Estimated by a model fitted to DFT

## β-Ga2O3, P_O-V_O complex
ML-HSE06 results
binding energy of the complex formed via P_O(+3) + v_O(+2) → P_O–v_O(+5): -1.15 eV

## wurtzite AlN, interstitially diffusing Pd with charge +1
surrogate r2SCAN results
migration energy: 1 eV

## diamond cubic Si, substitutional Sn on the Si sublattice beside Sc substituting for Si
ML-HSE06 results
binding energy for all-neutral constituents: 0.25 eV

## α-Al2O3, single C atom replacing Al and a single Li atom replacing Al on neighbouring sites
estimated HSE06 results
remark: shallow levels aren't counted
transition level above valence band (-2/-3): 5.87 eV

## BN in F-43m, chlorine substituting for nitrogen paired with yttrium substituting for boron
ML-predicted HSE06 results
binding energy of the pair in charge state +2: 0.55 eV

## BeO in P63mc, diffusing Au interstitials [-1], wurtzite
surrogate r2SCAN results
hopping barrier for long-range diffusion: 1.15 eV

## HfO2 in Pca21, Mn_i defect and a single K interstitial side by side
estimated HSE06 results
remark: shallow levels aren't counted
location of ε(-1/-2) above the valence band edge: 5.62 eV

## bixbyite In2O3, P_In-Sr_In pair
ML-HSE06 results
remark: shallow levels aren't counted
thermodynamic charge transition level (+2/+1) from the valence band: 0.3 eV